# Predictions of a model fitted to DFT for possibly hypothetical materials (not simulated directly)

formula & space group & functional & result \\
\hline
RuHf$_2$Si$_2$ (001) & P4/mbm, tetragonal & ML-RPBE & DFT-RPBE adsorption energy E$_{ads}$ of S -2.83 eV \\
Sc$_{12}$AgAs$_4$P$_6$Au & C2/m, monoclinic & ML-r²SCAN & free-carrier plasma frequency 2.19 eV \\